| crystal | symmetry | functional | density of states at the Fermi level [per eV per atom] |
|---|---|---|---|
| TiV14Mo | Cmmm | ML-DFT (r2SCAN) | 1.3 |
| Ti2MoC2 | No. 12 | ML-DFT (r2SCAN) | 0.46 |